# Neural-network predictions for real and hypothetical materials

Crystal; Method; Remark; Mass density (ρ) [g/cm^3]
Co–Cu–Zr–P metallic glass (32 at.% Co, 24 at.% Cu, 20 at.% Zr and 24 at.% P); ML-r²SCAN; a learned potential made the glass; 7.4
a-Si₀.₆Al₀.₂₃B₀.₁₁La₀.₀₆Ox; ML-r2SCAN+rVV10; a learned potential made the glass; 2.6
W–Zr–Ni metallic glass (71 at.% W, 21 at.% Zr and 8 at.% Ni); ML-r²SCAN; a learned potential made the glass; 14.9
amorphous As40Se46Te14; ML-r2SCAN+rVV10; a learned potential made the glass; 4.7
amorphous Zr67La14Lu10Ba9 oxide; ML-r2SCAN+rVV10; a learned potential made the glass; 5.9
a-Ta₀.₅₄Bi₀.₂₈Al₀.₁₈Ox; ML-r2SCAN+rVV10; a learned potential made the glass; 7.5
amorphous Hf13In70Se17; ML-r2SCAN+rVV10; a learned potential made the glass; 7.3
a-Ti₀.₅₁P₀.₃₁B₀.₁₈Ox; ML-r2SCAN+rVV10; a learned potential made the glass; 3.0
amorphous Si36Al22Hf22La20 oxide; ML-r2SCAN+rVV10; a learned potential made the glass; 5.0
a-Hf₀.₄₈Si₀.₃Al₀.₁₂Ti₀.₁Ox; ML-r2SCAN+rVV10; a learned potential made the glass; 6.0
amorphous Ir95Ca5 oxide; ML-r2SCAN+rVV10; a learned potential made the glass; 8.2
a-Al₀.₅₅Si₀.₃Ti₀.₁₅Ox; ML-r2SCAN+rVV10; a learned potential made the glass; 3.0
a-SnZnGaOx (Sn:Zn:Ga = 77:17:6); ML-r2SCAN+rVV10; a learned potential made the glass; 6.4
In–As–Sb metallic glass (70 at.% In, 15 at.% As and 15 at.% Sb); ML-r2SCAN+rVV10; a learned potential made the glass; 6.6
amorphous Sn44In36Si20 oxide; ML-r2SCAN+rVV10; a learned potential made the glass; 5.9
a-Ge–Si–Te–Se (22 at.% Ge, 13 at.% Si, 53 at.% Te and 12 at.% Se); ML-r2SCAN+rVV10; a learned potential made the glass; 4.8